melt-quenched amorphous Si₀.₄₅Ge₀.₃₇Se₀.₁₈ was studied in ML-r2SCAN+D3 (remark: a learned potential made the glass), where its formation energy equals -0.17 eV/atom.

Within ML-r2SCAN+D3, melt-quenched amorphous Ge₀.₄₈Se₀.₃₂S₀.₀₉As₀.₀₇Si₀.₀₄ (remark: a learned potential made the glass) is found to have a formation energy of -0.08 eV/atom.

melt-quenched amorphous Sb₀.₂₈As₀.₂₆Se₀.₂₂S₀.₁₆Ge₀.₀₈ was studied in ML-r2SCAN+D3 (remark: a learned potential made the glass), where its formation energy equals -0.05 eV/atom.

melt-quenched amorphous strontium silicon oxynitride (Si/(Sr+Si) = 0.19, N/(N+O) = 0.21) was studied in ML-DFT-r2SCAN (remark: a learned potential made the glass), where its formation energy equals -2.44 eV/atom.

amorphous Ge13Sb9Se50Te28 was studied in ML-r2SCAN+D3 (remark: a learned potential made the glass), where its formation energy equals -0.06 eV/atom.

melt-quenched amorphous Te₀.₆₉Ge₀.₁₆Si₀.₀₈Se₀.₀₇ was studied in ML-r2SCAN+D3 (remark: a learned potential made the glass), where its formation energy equals 0.03 eV/atom.

Within ML-r2SCAN+D3, melt-quenched amorphous Te₀.₄₇Se₀.₂₇Ge₀.₁₉Ga₀.₀₇ (remark: a learned potential made the glass) is found to have a formation energy of -0.09 eV/atom.

amorphous Si60Sc28Y12 oxide was studied in ML-DFT-r2SCAN (remark: a learned potential made the glass), where its formation energy equals -3.22 eV/atom.

Within ML-DFT-r2SCAN, melt-quenched amorphous silicon strontium oxynitride (Sr/(Si+Sr) = 0.36, N/(N+O) = 0.2) (remark: a learned potential made the glass) is found to have a formation energy of -2.68 eV/atom.

melt-quenched amorphous silicon yttrium lanthanum oxynitride (Y/(Si+Y+La) = 0.35, La/(Si+Y+La) = 0.08, N/(N+O) = 0.17) was studied in ML-DFT-r2SCAN (remark: a learned potential made the glass), where its formation energy equals -2.96 eV/atom.

Within ML-DFT-r2SCAN, melt-quenched amorphous Si₀.₆₄Al₀.₂₄Sc₀.₁₂O₁.₈₂ (remark: a learned potential made the glass) is found to have a formation energy of -3.03 eV/atom.

melt-quenched amorphous Si₀.₅₄Ti₀.₄Y₀.₀₆O₁.₉₇ was studied in ML-DFT-r2SCAN (remark: a learned potential made the glass), where its formation energy equals -3.00 eV/atom.